Machine-learning estimates, not calculations

| formula | method | remark | work of separation [J m-2] |
|---|---|---|---|
| cubic MgPd (110)/tetragonal NbRu (101) junction | ML-predicted r²SCAN+rVV10 | - | 3.6 |
| cubic TbMg (100)/hexagonal Ta5N6 (0001) junction | ML-predicted r²SCAN+rVV10 | - | 3 |
| KCl (001)–CoAl (110) interface | ML-predicted r²SCAN+rVV10 | this method failed a lab check: a work of adhesion's change between two substrates | 0.4 |
| tetragonal CrO2 (100)/cubic CrN (100) junction | ML-predicted r²SCAN+rVV10 | this method failed a lab check: work of separation | 1.8 |
| hexagonal Hf (10-10)/orthorhombic SrIn2O4 (101) junction | ML-predicted r²SCAN+rVV10 | this method failed a lab check: work of separation | 3.6 |
| hexagonal Os (0001)/orthorhombic BaI2 (101) junction | ML-predicted r²SCAN+rVV10 | this method failed a lab check: work of separation | 0.7 |
| Cmce P(010) on Pnma SnSe(100) | ML-predicted r²SCAN+rVV10 | - | 0.4 |
| cubic Ba3SnO (110)/cubic LaMg (110) junction | ML-predicted r²SCAN+rVV10 | - | 0.8 |